All results below come from a machine-learned surrogate that estimates what the named method would give; none is a calculation or measurement. Some random noise has been added.

Turning to the Al_i defect at an interface site in the ErSb (rock salt)/SiGe (110) stack (remark: an idealized interface), the estimated r²SCAN dopant segregation energy (positive if the dopant prefers the semiconductor interior to every interface site) amounts to about -3.7 eV.
We report the estimated r²SCAN dopant segregation energy (positive if the dopant prefers the semiconductor interior to every interface site) for C occupying one Si site at the interface between PtSn and Si (110) (remark: an idealized interface) as about -1.36 eV.
For an extra N atom between lattice sites at an interface site in the Sn/Si (111) stack (remark: an idealized interface), the segregation energy (best interface site versus semiconductor bulk, negative values favour pile-up) at the estimated r²SCAN level of theory is -0.5 eV.
Applied to an interface between RhSi and Ge (110) containing the Nb interstitial (remark: an idealized interface), estimated r²SCAN gives the bulk-to-interface segregation energy as -3.5 eV.
In the case of an extra Co atom between lattice sites at the buried interface of WC (WC type)-covered Si (001) (remark: an idealized interface), the segregation energy (best interface site versus semiconductor bulk, negative values favour pile-up) from estimated r²SCAN is -2.0 eV.
The segregation energy (final minus initial energy as the dopant leaves the semiconductor interior for the best interface site) obtained with estimated r²SCAN for substitutional P located at the SiGe (110)/NbC boundary (remark: an idealized interface) is about -1.78 eV.
At the estimated r²SCAN level, the bulk-to-interface segregation energy for one C atom in place of a host Si atom at the interface of Mg on Si (001) (remark: an idealized interface) is -0.46 eV.
